# Predictions of a model fitted to DFT (not calculations)

ML-DFT-HSE06 run on BaMn(PO₄)₂ [C2/m, No. 12] finished: predicted min. direct gap = 3.5 eV
ML-DFT-HSE06 run on Rb2BaSb2S7 [I4/mmm] finished: predicted min. direct gap = 1.4 eV
ML-r2SCAN+rVV10 run on KPb₄LaSe₆ [I4₁/amd, No. 141] finished: predicted min. direct gap = 1.2 eV
ML-r2SCAN+U run on Ni6Ti2O9 [C2/m] finished: predicted min. direct gap = 1.2 eV
ML-DFT-HSE06 run on Cs3YV2O8 [P-3m1] finished: predicted min. direct gap = 5.0 eV
ML-DFT-r2SCAN run on NaTl3Cu2F8 [P-3m1] finished: predicted min. direct gap = 2.5 eV
ML-DFT-HSE06 run on Ba₃Ga₂ZrO₈ [P3̄m1, No. 164] finished: predicted min. direct gap = 5.4 eV
ML-r2SCAN+rVV10 run on C12H15NO8Se [P21] finished: predicted min. direct gap = 4.1 eV
ML-DFT-r2SCAN run on RbTlF4 [Pbcm] finished: predicted min. direct gap = 3.4 eV
ML-DFT-HSE06 run on Sr(AsF4)2 [Pnma] finished: predicted min. direct gap = 6.8 eV
ML-DFT-r2SCAN run on RbBaPdTaO₆ [F4̄3m, No. 216] finished: predicted min. direct gap = 1.0 eV
ML-DFT-HSE06 run on K₈Na₇LiTi₄S₁₆ [P4₂/mcm, No. 132] finished: predicted min. direct gap = 3.3 eV
ML-DFT-HSE06 run on CsNaZrSe₃ [Cmcm, No. 63] finished: predicted min. direct gap = 2.3 eV
ML-r2SCAN+rVV10 run on Sn₃Po₂I₂ [C2/m, No. 12] finished: predicted min. direct gap = 0.5 eV
ML-r2SCAN+rVV10 run on Ag₂Be₂SnSe₅ [C2, No. 5] finished: predicted min. direct gap = 1.0 eV
ML-DFT-HSE06 run on C₁₅H₁₆ClN₃O₄ [P1̄, No. 2] finished: predicted min. direct gap = 3.3 eV
ML-r2SCAN+rVV10 run on Ag2SnSe2S [Cc] finished: predicted min. direct gap = 0.4 eV
ML-DFT-HSE06 run on ZrRe2O6 [P-31m] finished: predicted min. direct gap = 2.0 eV
ML-r2SCANh run on Mg₂BaS₃ [Fdd2, No. 43] finished: predicted min. direct gap = 3.8 eV
ML-DFT-HSE06 run on RbKTe₂ [P6̄2m, No. 189] finished: predicted min. direct gap = 1.6 eV
ML-DFT-HSE06 run on SiTeO₅ [P2₁2₁2₁, No. 19] finished: predicted min. direct gap = 4.2 eV
ML-DFT-HSE06 run on K2MoF5 [C2/c] finished: predicted min. direct gap = 4.0 eV
ML-DFT-r2SCAN run on Ca₂Zr₃O₈ [C2/m, No. 12] finished: predicted min. direct gap = 4.5 eV
ML-DFT-HSE06 run on TcH₃Au₂O₂Cl₂ [P1̄, No. 2] finished: predicted min. direct gap = 2.1 eV